Properties predicted by machine learning for materials that may not exist:

[ML-r²SCAN] PdCo2Sc9 (space group Pc): lead of parallel spins over the best other order = 0 meV per magnetic atom
[ML-r²SCAN+D4] MoV6S14 (space group P63/m): lead of parallel spins over the best other order = 0 meV per magnetic atom
[ML-r²SCAN] Cu2Ni3 (space group R-3m): lead of parallel spins over the best other order = -1 meV per magnetic atom
[ML-r²SCAN] Ti3Ge9Ir4 (space group P3m1): lead of parallel spins over the best other order = -1 meV per magnetic atom
[ML-r²SCAN+U] V7Mg3Si5O20 (space group C2/m): lead of parallel spins over the best other order = -269 meV per magnetic atom
[ML-r²SCAN+U] V4Al3SnO16 (space group P1): lead of parallel spins over the best other order = 0 meV per magnetic atom
[ML-r²SCAN] Ge2Ni2Ir (space group P4/nmm): lead of parallel spins over the best other order = -1 meV per magnetic atom
[ML-r²SCAN+U] VRa2O4 (space group Pmma): lead of parallel spins over the best other order = -3 meV per magnetic atom
[ML-HSE06] IrNiO3 (space group R32): lead of parallel spins over the best other order = -3 meV per magnetic atom
[ML-r²SCAN] AlSn2Ru4Cr (space group I41/amd): lead of parallel spins over the best other order = -17 meV per magnetic atom
[ML-r²SCAN+U] In2GaVO6 (space group R3): lead of parallel spins over the best other order = -1 meV per magnetic atom
[ML-r²SCAN+U+rVV10] CrInF3 (space group P4/ncc): lead of parallel spins over the best other order = -19 meV per magnetic atom